Task: estimate the ML-r2SCAN with hybrid band edges result for SiGe3 covered by a-TiZrO4 (remark: a learned potential made the glass; this method failed a lab check).
Answer: conduction band offset (insulator relative to the semiconductor) 1.1 eV

Task: estimate the ML-r2SCAN with HSE06's shift result for amorphous Zr67Ni33 oxide (remark: a learned potential made the glass; this method failed a lab check).
Answer: predicted Tauc gap energy ET 4.7 eV

Task: estimate the ML-RPBE result for the (10-14) surface of La5SbSe4 (space group R-3m).
Answer: ΔE_H (RPBE) 0.1 eV

Q: What does ML-DFT-r2SCAN give for the (100) surface of Li6NI3 (space group Fm-3m, cubic)?
A: The VBM depth below vacuum is 4.9 eV.

Task: estimate the ML-DFT-r2SCAN result for TaTiSi4 (space group P4/mmm, tetragonal).
Answer: rigidity modulus 134 GPa

Q: What does ML-r2SCAN+rVV10 give for BL AgI(H2O)2 (remark: this method failed a lab check)?
A: The work of separation is 0.41 J/m^2.

Task: estimate the ML-HSE06 with spin–orbit coupling result for InAs/In0.875Ga0.125As0.75Sb0.25 on GaSb(110) (remark: this method failed a lab check).
Answer: CBM of the second layer relative to the first layer 0.1 eV

Q: What does ML-DFT-HSE06 give for KRa2NaH6 (space group C2/c, monoclinic)?
A: The predicted VBM–CBM gap is 3.5 eV.

Q: What does an ML model of the study of a defect (r2SCAN, against HSE06's band edges) give for interstitial S (S_{i}) in yttrium scandate (space group Ibca, orthorhombic) (remark: further charges may be stable)?
A: The energy of formation of the defect with the Fermi energy at the gap centre, in the growth limit that favours it is 3.6 eV.

Task: estimate the ML-r2SCAN+rVV10 result for BL InGeTe3 (remark: this method failed a lab check).
Answer: work of separation 0.26 J/m^2

Q: What does ML-DFT-r2SCAN give for MgHfCoRh (space group F-43m)?
A: The formation energy from the elements is -0.5 eV per atom.

Q: What does ML-DFT-r2SCAN give for Sn at infinite dilution in rhodium metal?
A: The solution energy E_sol (elemental solute reference) is -0.7 eV.